Estimates, from a fitted model

Each compound, then its ML-estimated melting temperature [K]
Co1 Lu1 N2: 1919
Ce7 K8 O22 Zr2: 1781
K1 La2 Nb6 O22 Re1: 1575
Br3 Ge1: 301
C6 Lu6 O23 Se1 Tm2: 1586
Ba1 Cu3 Ir4 O12: 1488
As1 Br3 Lu4 O8 Sn2: 1586
Ca1 Cl1 I1: 1030